Learned estimates of DFT results for materials that may not exist (not simulated directly)

In_Cd in AgCd2InS4 in Cm, monoclinic was studied in ML-HSE06 (remark: further charges may be stable), where its transition level above valence band (+1/0) equals 1.19 eV.
Within ML-DD-RSH-CAM, manganese incorporated on the yttrium sublattice in YAgTe₂ in P-42₁m (remark: further charges may be stable) is found to have a transition level above valence band (+1/0) of 0.01 eV.